Estimates for ideal, clean interfaces

ML-predicted r2SCAN+rVV10 gives Pb(001) on MgO(001) (rock salt structure) (remark: this method failed a lab check: a work of adhesion's change between two substrates) an ideal work of separation (W<sub>sep</sub>) of 0.38 J/m^2.
ML-predicted r2SCAN+rVV10 predicts that a V<sub>3</sub>Sn(110)/ZrTe(10-11) junction has a separation work of 3.3 J/m^2.
ML-predicted r2SCAN+rVV10 predicts that a NiSi(111)/Pd<sub>2</sub>B(010) junction has a separation work of 3.22 J/m^2.
ML-predicted r2SCAN+rVV10 predicts that Nb(110) on FeSi-type CoSi(001) (remark: this method has passed no lab check, and failed one on pairs that react) has an ideal work of separation (W<sub>sep</sub>) of 4.34 J/m^2.
ML-predicted r2SCAN+rVV10 predicts that La(111) on Nb-terminated aluminium diboride-type NbB<sub>2</sub>(0001) (remark: this method has passed no lab check, and failed one on pairs that react) has an ideal work of separation (W<sub>sep</sub>) of 3.07 J/m^2.
ML-predicted r2SCAN+rVV10 gives an Au(110)/Al(110) junction a separation work of 3.25 J/m^2.
ML-predicted r2SCAN+rVV10 gives a Ho(10-11)/Ti<sub>2</sub>AlC(0001) junction a separation work of 3.06 J/m^2.
ML-predicted r2SCAN+rVV10 predicts that a BaZnO<sub>2</sub>(01-12)/monoclinic Ga<sub>2</sub>O<sub>3</sub>(100) junction has a separation work of 1.38 J/m^2.